# Approximate values from a learned model for known or invented materials

When amorphous SiO2-MgO-P2O5 (molar ratio 58.2:31.9:9.9) is calculated with ML-r2SCAN with HSE06's shift (remark: a learned potential made the glass; this method failed a lab check), the estimated optical band gap Eg from the Tauc plot is 6.7 eV.

When amorphous Ge29Sb25In5Te41 is calculated with ML-r2SCAN meta-GGA (remark: a learned potential made the glass), the static k value is 36.